ML estimates for known or invented materials

We ran ML-r2SCAN on tetragonal Fr7Hg7BOF22 in P4bm and found that its reflectance in the transparent region below the gap is 0.063.
We ran ML-r2SCAN on tetragonal Mn3Co4Ge in I4/mmm and found that its transverse sound velocity is 3.7 km s⁻¹.
When rhombohedral Ca6CoIr2Pt in R3 is calculated with ML-r2SCAN, the elastic modulus c12 is 38 GPa.
We ran ML-r2SCAN on tetragonal SrBeAsCl in P4/nmm and found that its E_coh is 4.0 eV per atom.
When trigonal CsSi21As3 in P-31m is calculated with ML-r2SCAN, the Young modulus is 82 GPa.
When tetragonal Pd5Pt4Bi in I4/mmm is calculated with ML-r2SCAN, the reflectance at 450 nm is 63 %.
When tetragonal C16H24AgKN4O12 in I4/m is calculated with ML-r2SCAN+rVV10, the me* (∥ ab) is 13 mₑ.
When tetragonal La2Ni3RhSi4 in P-4m2 is calculated with ML-r2SCAN, the σ_abs/V for a small spherical nanoparticle in water at λ = 400–700 nm is 18 μm²/μm³.
When Li2Lu7ScGe8 in Amm2 is calculated with ML-r2SCAN, the Poisson ratio (ν) is 0.21.
When tetragonal Nd2Ni4GeN3 in P-4m2 is calculated with ML-r2SCAN (remark: 4f levels left out), the predicted energy gap including spin-orbit interaction is 0.0 eV.
When orthorhombic Ca2SnTe3 in Immm is calculated with ML-r2SCAN+rVV10 shifted to the HSE06 gap, the static index of refraction (electronic only) is 3.3.
When rhombohedral Ca3Y4O9 in R3 is calculated with ML-r2SCAN, the elastic modulus c12 is 99 GPa.